{"formula": "triclinic Si₉H₁₄O₄P", "sg": "P1̄", "xc": "ML-r²SCAN+rVV10", "effective mass of electrons [m_0]": 2.42}
{"formula": "C2H9N4O4PS", "sg": "P-1", "xc": "ML-r²SCAN+rVV10", "effective mass of electrons [m_0]": 5.6}
{"formula": "monoclinic KAu(N₃)₄", "sg": "C2/c", "xc": "ML-r²SCAN", "effective mass of electrons [m_0]": 4.5}
{"formula": "C22H24O16Sm2", "sg": "P21", "xc": "ML-r²SCAN+rVV10", "effective mass of electrons [m_0]": 8.0}
{"formula": "hexagonal RbY₂GaS₄ (rubidium yttrium gallium sulfide)", "sg": "P6̄m2", "xc": "ML-r²SCAN+rVV10", "effective mass of electrons [m_0]": 0.68}
{"formula": "orthorhombic cuprous aluminum tetrabromide", "sg": "Pnma", "xc": "ML-r²SCAN+rVV10", "effective mass of electrons [m_0]": 0.35}
{"formula": "hexagonal CsRbMn₂F₆ (cesium rubidium manganese fluoride)", "sg": "P6₃/mmc", "xc": "ML-r²SCAN+U", "effective mass of electrons [m_0]": 0.49}
{"formula": "NaAgSbAsSe4", "sg": "I222", "xc": "ML-r²SCAN+rVV10", "effective mass of electrons [m_0]": 0.44}
{"formula": "monoclinic P₁₂H₈O₂N₄", "sg": "C2/m", "xc": "ML-r²SCAN+rVV10", "effective mass of electrons [m_0]": 1.30}
{"formula": "monoclinic Ag₂VO(P₂O₇)", "sg": "P2₁/c", "xc": "ML-r²SCAN+U", "effective mass of electrons [m_0]": 15.7}
{"formula": "Sr4Hg7As2Cl2O4", "sg": "P1", "xc": "ML-r²SCAN+rVV10", "effective mass of electrons [m_0]": 0.49}
{"formula": "K5Li3Ti2S8", "sg": "C2/c", "xc": "ML-r²SCAN", "effective mass of electrons [m_0]": 4.6}
{"formula": "monoclinic Sr₆Ca₂Ag₂Sb₂Br₂O₅", "sg": "Cc", "xc": "ML-r²SCAN+rVV10", "effective mass of electrons [m_0]": 0.42}
{"formula": "Mg2TaVO6", "sg": "R3", "xc": "ML-r²SCAN+U", "effective mass of electrons [m_0]": 10.1}
{"formula": "monoclinic CdZn₂I₆ (cadmium zinc iodide)", "sg": "Pc", "xc": "ML-r²SCAN+rVV10", "effective mass of electrons [m_0]": 0.49}
{"formula": "Na3P3H24C15N12O16", "sg": "C2/c", "xc": "ML-r²SCAN+rVV10", "effective mass of electrons [m_0]": 7.7}